Estimates, from a fitted model

# ML-estimated melting point [K]; ML-estimated total thermal conductivity [W/(cm K)]; ML-estimated enthalpy of formation from the elements [eV per atom]
Rb2SeBr6 = 880 0.0056 -1.03
CsLaO2 (R-3m, No. 166) = 1900 0.0195 -2.86
HfTiGeTe5 = 1200 0.0097 -0.70
Nb4.85Ta0.15Si3 = 2700 0.221 -0.66
BeRuF6 = 710 0.0262 -2.48
MnAl2 = 1400 0.189 -0.22
CdHoSbTe = 1400 0.0123 -0.89
Re3Sb7 (Im-3m, No. 229) = 1600 0.061 0.03
K8Si3O10 = 1300 0.0172 -2.56
Rb3LaF6 = 1200 0.0119 -3.50
C0.94O0.1Sb0.9 = 1100 0.086 0.39
KRb3Pb2Cl8 = 810 0.0056 -1.79
Sb4P = 780 0.061 0.00
F2Sc = 1400 0.079 -3.69
AsBr3O = 330 0.0089 -0.61
Mg4Pt3 = 1500 0.492 -0.72